Machine-learning estimates for materials that may not exist (not first-principles results)

ML-hybrid DFT (HSE06) predicts that Al35SbB12N48(101) surface in #1 (from the bulk band edges) has an ionization potential of 5.21 eV.

ML-DFT (r2SCAN) gives AgZnGeTe3(10-1) surface in #14 (from the bulk band edges) an ionization potential of 5.21 eV.

ML-hybrid DFT (HSE06) gives Sr2Nb2O7(010) surface in #46 (from the bulk band edges) an ionization potential of 7.41 eV.

ML-hybrid DFT (HSE06) predicts that RaSi6ON8(010) surface in #44 (from the bulk band edges) has an ionization potential of 6.61 eV.

ML-DFT (r2SCAN) predicts that La2AgPdO6(001) surface in #2 (from the bulk band edges) has an ionization potential of 4.97 eV.

ML-hybrid DFT (HSE06) gives GdLuO3(10-10) surface in #194 (from the bulk band edges) an ionization potential of 6.07 eV.

ML-hybrid DFT (HSE06) predicts that C10H10Br2CdN2(010) surface in #58 (from the bulk band edges) has an ionization potential of 6.68 eV.

ML-DFT (r2SCAN) gives the (0001) surface of CaSnSeO6 in P-31c (from the bulk band edges) an ionization potential of 5.52 eV.

ML-hybrid DFT (HSE06) gives ZnBe3Mo4N8(001) surface in #6 (from the bulk band edges) an ionization potential of 3.90 eV.

ML-hybrid DFT (HSE06) predicts that the (100) surface of RhP4 in P-1 (from the bulk band edges) has an ionization potential of 5.56 eV.

ML-r2SCAN+U predicts that Ba3MnTa2O9(0001) surface in #164 (from the bulk band edges) has an ionization potential of 3.10 eV.

ML-hybrid DFT (HSE06) predicts that wurtz-stannite Cu2MgSiS4(110) surface (from the bulk band edges) has an ionization potential of 5.63 eV.

ML-r2SCAN+rVV10 gives RbNaS(001) surface in #129 (from the bulk band edges) an ionization potential of 2.94 eV.

ML-DFT (r2SCAN) predicts that the (001) surface of Lu3LaO7 in P-1 (from the bulk band edges) has an ionization potential of 5.20 eV.

ML-hybrid DFT (HSE06) gives Ga2ZrO4(010) surface in #40 (from the bulk band edges) an ionization potential of 6.77 eV.

ML-DFT (r2SCAN) predicts that the (001) surface of Sr3LaScN4 in P4mm (from the bulk band edges) has an ionization potential of 1.96 eV.

ML-DFT (r2SCAN) gives AuScOSe(011) surface in #17 (from the bulk band edges) an ionization potential of 5.45 eV.

ML-hybrid DFT (HSE06) predicts that Cu2HfTeSeS(31-2) surface in #12 (from the bulk band edges) has an ionization potential of 5.08 eV.

ML-DFT (r2SCAN) predicts that PbSbF5(110) surface in #57 (from the bulk band edges) has an ionization potential of 7.28 eV.

ML-DFT (r2SCAN) gives the (101) surface of Sr2BN2Br in Pnma (from the bulk band edges) an ionization potential of 3.69 eV.

ML-DFT (r2SCAN) gives the (001) surface of SrBaO2 in I41/amd (from the bulk band edges) an ionization potential of 3.37 eV.

ML-DFT (r2SCAN) gives cubic LaGaO3(210) surface (from the bulk band edges) an ionization potential of 5.64 eV.

ML-hybrid DFT (HSE06) predicts that Cu4MgO3(10-1) surface in #15 (from the bulk band edges) has an ionization potential of 5.21 eV.

ML-r2SCAN+rVV10 gives the (010) surface of BaCaMgSb2 in Cmc21 (from the bulk band edges) an ionization potential of 2.79 eV.